Approximate values from a learned model for known or invented materials.

Compound  Theory  Remark  Work of separation per unit area [J/m^2]
HfS2(0001) covered by Ca3BN3(110)  ML-r2SCAN+rVV10  this method failed a lab check  0.74
Ca2Si(011) covered by YGa2(11-20), fit 2  ML-r2SCAN+rVV10  this method failed a lab check  1.56
TbMg(111) covered by Pt2Si(112)  ML-r2SCAN+rVV10  this method failed a lab check  3.74
BaSnO3(100) covered by PtSe2(0001)  ML-r2SCAN+rVV10  this method failed a lab check  0.56
TiO2(100) (P42/mnm) covered by RuO2(110)  ML-r2SCAN+rVV10  this method failed a lab check  1.40
AlInAs2(100) [zincblende (110)] covered by Ca(110)  ML-r2SCAN+rVV10  this method failed a lab check  1.86
Mg3Sb2(10-11) covered by TaO2(100)  ML-r2SCAN+rVV10  this method failed a lab check  0.87
PbZrO3(001) covered by KMgF3(110)  ML-r2SCAN+rVV10  this method failed a lab check  0.88
LaSeF(10-10) covered by LaYO3(100)  ML-r2SCAN+rVV10  this method failed a lab check  1.05
hexagonal C(0001) covered by SrHBr(001)  ML-r2SCAN+rVV10  this method failed a lab check  0.27
P63/mmc Ti2GaN(10-10) on I-42d ZnGeAs2(101), fit 2  ML-r2SCAN+rVV10  this method failed a lab check  1.11
LaCu2(0001) covered by GeS(100)  ML-r2SCAN+rVV10  this method failed a lab check  1.83
hexagonal Si3N4(10-10) covered by Lu(10-10)  ML-r2SCAN+rVV10  this method failed a lab check  3.75
BaAgSb(0001) covered by BaMg2Bi2(10-11)  ML-r2SCAN+rVV10  this method failed a lab check  0.79
Si(110) covered by PdSe2(001), fit 2  ML-r2SCAN+rVV10  this method failed a lab check  1.18
YGe3(010) covered by rhombohedral Al2O3(0001)  ML-r2SCAN+rVV10  this method failed a lab check  2.26